Al0.6875Ga0.3125As/AlAs0.9375P0.0625 on GaAs(001) by ML-HSE06 + spin-orbit coupling (remark: this method failed a lab check) → conduction band lineup (AlAs₀.₉₃₇₅P₀.₀₆₂₅ measured from Al₀.₆₈₇₅Ga₀.₃₁₂₅As) -0.20 eV
Zn0.5625Cd0.4375S0.25Te0.75/Al0.875Ga0.125Sb on AlAs0.25Sb0.75(001) by ML-HSE06 + spin-orbit coupling (remark: this method failed a lab check) → conduction band lineup (Al₀.₈₇₅Ga₀.₁₂₅Sb measured from Zn₀.₅₆₂₅Cd₀.₄₃₇₅S₀.₂₅Te₀.₇₅) 0.50 eV
InGaAs (81.25% In)–AlAsP (75% P) heterointerface on GaAs(110) by ML-HSE06 + spin-orbit coupling (remark: this method failed a lab check) → conduction band lineup (AlAs₀.₂₅P₀.₇₅ measured from In₀.₈₁₂₅Ga₀.₁₈₇₅As) 0.41 eV
ZnCdTe (56.25% Zn)–CdSe heterointerface on ZnTe(001) by ML-HSE06 + spin-orbit coupling (remark: this method failed a lab check) → conduction band lineup (CdSe measured from Zn₀.₅₆₂₅Cd₀.₄₃₇₅Te) -1.07 eV